These calculated values have been blurred a little, so none is exact

approximate HSE06 predicts that a La atom occupying a Hf site next to W in place of one Hf atom in m-HfO2 has a complex binding energy, La_Hf(-1) + W_Hf(0) → La_Hf–W_Hf(-1) of -0.15 eV.